# Learned estimates of DFT results (not simulated directly)

ML-DFT (r2SCAN) predicts that a dilute Ti impurity in fcc tin has a solution enthalpy referenced to the pure solute element of 0.7 eV.

ML-DFT (r2SCAN) gives a dilute Zn impurity in Al (aluminum) (No. 139) a solution enthalpy referenced to the pure solute element of 0.2 eV.

ML-DFT (r2SCAN) predicts that a dilute Hf impurity in Ge (germanium) (No. 141) has a solution enthalpy referenced to the pure solute element of 0.3 eV.

ML-DFT (r2SCAN) predicts that a dilute Si solute in Ta (Im-3m) has a solution enthalpy referenced to the pure solute element of -0.7 eV.

ML-DFT (r2SCAN) predicts that a dilute La solute in Nb (Pm-3n) has a solution enthalpy referenced to the pure solute element of 1.9 eV.

ML-DFT (r2SCAN) gives a dilute P impurity in Ir (iridium) (No. 225) a solution enthalpy referenced to the pure solute element of 1.2 eV.

ML-DFT (r2SCAN) predicts that a dilute Rh solute in W (Pm-3n) has a solution enthalpy referenced to the pure solute element of 0.0 eV.

ML-DFT (r2SCAN) gives a dilute Au impurity in fcc indium a solution enthalpy referenced to the pure solute element of 0.0 eV.

ML-DFT (r2SCAN) gives a dilute Co impurity in Pt (platinum) a solution enthalpy referenced to the pure solute element of -0.6 eV.

ML-r²SCAN+rVV10 predicts that a dilute Sc solute in Sb (R-3m) has a solution enthalpy referenced to the pure solute element of -0.7 eV.